# A fitted model's guesses for materials that may not exist (not calculations)

Calculations on Al27Y9.3La5.9O46.8N11 glass with ML-r2SCAN meta-GGA (remark: a learned potential made the glass) yield an energy of formation (E_form) of -2.93 eV atom⁻¹.
With an ML model of a learned potential, we obtain for Sc-Al-Si-O glass (cation ratio Sc:Al:Si = 40:34:26) a dens. of 3.08 g cm⁻³.